Ni3PdZn4 in Pmmm was studied in ML-DFT (r2SCAN), where its B_0 equals 168 GPa.
amorphous SiO2-Al2O3-La2O3 (molar ratio 75:21.9:3.1) was studied in ML-DFT (r2SCAN) (remark: a learned potential made the glass), where its formation energy equals -3.02 eV atom⁻¹.
The (10-17) surface of Sn2VFe3 in R-3m was studied in ML-DFT (r2SCAN), where its surface energy equals 1.29 J/m^2.
Within ML-DFT (r2SCAN), Li2ZrAl2InIO11 in P-1 is found to have a G of 83 GPa.
Within ML-r2SCAN+rVV10, cubic CaF2(111) covered by cubic CdSe(110) (remark: this method failed a lab check) is found to have an interfacial work of separation of 0.30 J/m^2.
Within ML-DFT (r2SCAN), a (-111)-oriented InTi8Nb8Sb7O48 surface in P1 is found to have a VBM depth below vacuum of 6.74 eV.
MoP in P63/mmc was studied in ML-DFT (r2SCAN) (remark: without LO-TO splitting), where its highest Γ-point phonon frequency equals 412 1/cm.
Ag4I in I4/m was studied in ML-DFT (r2SCAN), where its E_form equals 0.00 eV atom⁻¹.